Machine-learning estimates for possibly hypothetical materials (not simulated directly):

Cu7Ge4 (space group Pnma)
functional: ML-DFT (r2SCAN)
imaginary dielectric function ε2 (interband only) at 0.75 eV: 85

Al5Rh6Hf (space group No. 65)
functional: ML-DFT (r2SCAN)
imaginary dielectric function ε2 (interband only) at 0.75 eV: 28.1

La2AgSn6 (space group Amm2)
functional: ML-DFT (r2SCAN)
imaginary dielectric function ε2 (interband only) at 0.75 eV: 54

ZnNi2Sc2 (space group No. 127)
functional: ML-DFT (r2SCAN)
imaginary dielectric function ε2 (interband only) at 0.75 eV: 60